crystal  symmetry  theory  resistivity times mean free path along best axis [×10⁻¹⁶ Ω m²]
RaIrO3  R-3m  ML-r2SCAN  43.6